2L-TiOCl | ML-r2SCAN+rVV10 (remark: this method failed a lab check) | work of separation 0.22 J/m²
bilayer La2GeI2 (group 166) | ML-r2SCAN+rVV10 (remark: this method failed a lab check) | work of separation 0.20 J/m²
2L-AgBiP2Te6 | ML-r2SCAN+rVV10 (remark: this method failed a lab check) | work of separation 0.30 J/m²
2L-MoCdSO6 | ML-r2SCAN+rVV10 (remark: this method failed a lab check) | work of separation 0.45 J/m²
bilayer WS2 (space group 160) | ML-r2SCAN+rVV10 (remark: this method failed a lab check) | work of separation 0.34 J/m²
2L-LuPS4 | ML-r2SCAN+rVV10 (remark: this method failed a lab check) | work of separation 0.23 J/m²
2L-HfRhCl4 | ML-r2SCAN+rVV10 (remark: this method failed a lab check) | work of separation 0.22 J/m²
2L-TiNbS4 | ML-r2SCAN+rVV10 (remark: this method failed a lab check) | work of separation 0.35 J/m²